Ag12Ca (I4/mmm, tetragonal) by ML-r2SCAN => r.m.s. Fermi speed 10.0 ×10⁵ m/s
Sn8CoCa4 (Pmm2, orthorhombic) by ML-r2SCAN => r.m.s. Fermi speed 4.87 ×10⁵ m/s
niobium gallium carbide (P63/mmc, hexagonal) by ML-r2SCAN => r.m.s. Fermi speed 5.33 ×10⁵ m/s
Y4SiSbS2 (P2/m, monoclinic) by ML-r2SCAN => r.m.s. Fermi speed 7.37 ×10⁵ m/s
Al2NiZr (R-3m, rhombohedral) by ML-r2SCAN => r.m.s. Fermi speed 3.56 ×10⁵ m/s
Ni2RhLa2Zn2 (C2/m, monoclinic) by ML-r2SCAN => r.m.s. Fermi speed 3.69 ×10⁵ m/s
AlGa3Sc3 (F-43m, cubic) by ML-r2SCAN => r.m.s. Fermi speed 2.76 ×10⁵ m/s
La4IrGe3 (Pmm2) by ML-r2SCAN => r.m.s. Fermi speed 2.88 ×10⁵ m/s